formula  space group  theory  calculated density [g/cm³]
CuBiBaS3  Cmcm  ML-r2SCAN+rVV10  5.91